Rough figures, taken from calculations and perturbed at random.

Note on B replacing Si complexed with a missing C atom in 4H-SiC: pair binding energy (neutral defects, isolated defects minus complex) with approximate HSE is about 2.93 eV.
This section concerns the Ba3SnO(111)/InSe(0001) (P6_3/mmc) interface (remark: this method failed a lab check: a barrier's change between two metals on one substrate), whose ΦBp in approximate r2SCAN+rVV10 with HSE06 band edges is about 0.92 eV.
Density functional theory with approximate r²SCAN puts the E(1+/0) - E_VBM for Al replacing Hf complexed with Ta replacing Hf in monoclinic HfO2 (P2_1/c) at about -0.6 eV.
The approximate r2SCAN+rVV10 with HSE06 band edges number for the barrier height for holes going from the bottom layer to the top layer of a ZrS2/W0.25Mo0.75Te2 heterobilayer (remark: unreliable, as it has next to no gap; this method failed a lab check: barrier for holes) is about 1.6 eV.
The approximate r2SCAN+rVV10 with HSE06 band edges functional places the ΦBn for the CuAu(101)/tetragonal GeO2(100) interface (remark: this method failed a lab check: a barrier's change between two metals on one substrate) at -0.62 eV.
This section concerns Si0.0625Ge0.9375/Zn0.375Cd0.625S on Ge(110) (remark: this method failed a lab check: barrier for electrons), whose barrier height for electrons going from the first layer to the second layer in approximate HSE06 + SOC is about -0.2 eV.
The approximate HSE prediction for the metastable E_CBM - E(2+/1+) of Li replacing Zn complexed with S replacing O in wurtzite ZnO (P6_3mc) is about 2.5 eV.
Modelling In on Zn's site next to a vacancy of Se in zinc-blende ZnSe (F-43m) with approximate HSE, one finds that the pair binding energy (neutral defects, isolated defects minus complex) is 1.38 eV.
